According to ML-DFT-r2SCAN, Ba4AgSbO6 [Cmcm] has a real part of the refractive index of 2.20.
According to ML-DFT-r2SCAN, RhSi3P2 [P1] has a real part of the refractive index of 4.15.
According to ML-r2SCAN and r2SCAN+rVV10, Ba3Te2S [P-3m1] has a real part of the refractive index of 2.26.
According to ML-DFT-HSE06, Ag2CdZn3Al2S8 [P1] has a real part of the refractive index of 2.25.
According to ML-DFT-HSE06, PtGa6Ge2O9 [Pm] has a real part of the refractive index of 2.20.
At the ML-r2SCAN and r2SCAN+rVV10 level, Al6FeNi2Te12Au3 [P1] shows a real part of the refractive index of 3.41.
According to ML-HSE06, on the structure from r2SCAN, of the electrons alone, at long wavelengths, La3FeO6 [Cmc2_1] has a real part of the refractive index of 2.01.
At the ML-DFT-HSE06 level, Lu3Cr3Ga4PtO16 [Cmcm] shows a real part of the refractive index of 2.12.